{"compound": "BaBe2WN4", "space_group": "P31c", "system": "(10-10) surface", "method": "ML-r²SCAN", "estimated surface bandgap Eg [eV]": 2.18}
{"compound": "C5H5Br3GaN", "space_group": "P21/c, no. 14", "system": "(11-2) facet", "method": "ML-r2SCAN+rVV10", "estimated surface bandgap Eg [eV]": 3.50}
{"compound": "CoTi4(PO4)6", "space_group": "R-3, no. 148", "system": "(10-14) facet", "method": "ML-r2SCAN+U", "estimated surface bandgap Eg [eV]": 2.01}
{"compound": "Mn3Ga2Mo2N8", "space_group": "C2/c, no. 15", "system": "(100) facet", "method": "ML-r²SCAN", "estimated surface bandgap Eg [eV]": 0.45}
{"compound": "Cd3Ag6Sn2GeS12", "space_group": "Cm, no. 8", "system": "(11-2) facet", "method": "ML-r²SCAN", "estimated surface bandgap Eg [eV]": 0.63}
{"compound": "BeZnO2", "space_group": "R-3m, no. 166", "system": "(11-20) facet", "method": "ML-r²SCAN", "estimated surface bandgap Eg [eV]": 2.99}
{"compound": "AlTiW2O8", "space_group": "P-1", "system": "(100) surface", "method": "ML-r2SCAN+U", "estimated surface bandgap Eg [eV]": 1.26}
{"compound": "CuTiTaO5", "space_group": "P21, no. 4", "system": "(10-3) facet", "method": "ML-r²SCAN", "estimated surface bandgap Eg [eV]": 1.13}
{"compound": "Sr4InNbO8", "space_group": "Cmmm, no. 65", "system": "(111) facet", "method": "ML-r²SCAN", "estimated surface bandgap Eg [eV]": 2.77}
{"compound": "KBiO2", "space_group": "C2/c, no. 15", "system": "(001) facet", "method": "ML-r²SCAN", "estimated surface bandgap Eg [eV]": 2.02}
{"compound": "ordered In0.5Ga0.5P", "space_group": "I-42d, no. 122", "system": "(110) facet", "method": "ML-r²SCAN", "estimated surface bandgap Eg [eV]": 1.40}
{"compound": "ordered Ge0.8Sn0.2Se", "space_group": "I4, no. 79", "system": "(100) facet", "method": "ML-r2SCAN+rVV10", "estimated surface bandgap Eg [eV]": 0.58}